Rough figures, taken from calculations and perturbed at random

[approximate HSE06] C (Fd-3m), complex of a B_C substitution and Mg at a C site: 0/-1 transition level relative to the CBM (downward) = 3.46 eV
[approximate HSE06] diamond cubic Si, complex of In substituting for Si and an In atom occupying a Si site: transition level below conduction band (0/-1) = 0.65 eV
[approximate HSE06] c-In2O3, Mg-on-In substitution in the first coordination shell of C on the O sublattice (remark: C_O–Mg_In(+3) has rearranged away from the named sites; at or just beyond a band edge in HSE06): transition level below conduction band (+3/0) = -0.44 eV